{"compound": "ordered Ru2Sb0.5As0.5Ni", "space_group": "P-6m2", "method": "ML-r2SCAN", "transverse sound velocity [km/s]": 2.8}
{"compound": "Na(110) on MoB2(10−14) (rhombohedral MoB2 structure)", "method": "ML-r²SCAN+rVV10", "remark": "this method failed a lab check", "adhesion work (no more than twice the surface energy of the metal) [J m-2]": 0.5}
{"compound": "c-BN(110) on Ca3GeO(121)", "method": "ML-r²SCAN+rVV10 with HSE06 band edges", "CBO (BN relative to Ca3GeO) [eV]": 0.8}
{"compound": "BaNbAl2BO8", "space_group": "P3m1", "system": "at 300 K", "method": "ML-r2SCAN", "median τph (heat carriers) [ps]": 6}
{"compound": "Sr3GaO3Cl3", "space_group": "Pnma", "method": "ML-r²SCAN shifted to the HSE06 gap", "lowest photon energy with direct absorption coefficient α_dir ≥ 10 μm⁻¹ [eV]": 6.7}
{"compound": "Na3NbTe2S2", "space_group": "Cmm2", "method": "ML-r²SCAN+rVV10", "bulk modulus B [GPa]": 18}
{"compound": "Ti2AgIn3", "space_group": "P4/mmm", "method": "ML-r2SCAN", "wavelength of the reflectance dip [nm]": 475}
{"compound": "YIr2Zn3", "space_group": "P1", "method": "ML-r2SCAN", "mean imaginary part of the interband dielectric function from 800 to 2500 nm": 42}